Within ML-DFT-r2SCAN, tetragonal GePb<sub>7</sub> [I4/mmm] is found to have a bulk modulus of 43.6 GPa. Within ML-DFT-r2SCAN, tetragonal LaRu<sub>8</sub> [I4/mmm] is found to have a bulk modulus of 227 GPa. Within ML-DFT-r2SCAN, CsSmSiS4 [No. 19] is found to have a bulk modulus of 24.0 GPa. Within ML-r2SCAN+rVV10, monoclinic Na<sub>2</sub>O<sub>2</sub>·8H<sub>2</sub>O [C2/c] is found to have a bulk modulus of 29.5 GPa. monoclinic AuBiPrTe<sub>3</sub> [P2<sub>1</sub>/m] was studied in ML-r2SCAN+rVV10, where its bulk modulus equals 42.4 GPa. Within ML-DFT-r2SCAN, FeNiIn [F-43m] is found to have a bulk modulus of 119 GPa. monoclinic CuMg<sub>2</sub>Ni [P2<sub>1</sub>/m] was studied in ML-r2SCAN+rVV10, where its bulk modulus equals 82 GPa. Within ML-DFT-r2SCAN, tetragonal AlGaLi<sub>2</sub>S<sub>4</sub> [I-4] is found to have a bulk modulus of 49.2 GPa. Within ML-DFT-r2SCAN, Sc3MgAl2 [P4/mmm] is found to have a bulk modulus of 69 GPa. monoclinic Ca<sub>2</sub>EuNbO<sub>6</sub> [C2/c] was studied in ML-DFT-r2SCAN, where its bulk modulus equals 129 GPa. orthorhombic zinc silicate [Fddd] was studied in ML-DFT-r2SCAN, where its bulk modulus equals 111 GPa. CsBe(SeO4)2 [P4bm] was studied in ML-DFT-r2SCAN, where its bulk modulus equals 26.9 GPa.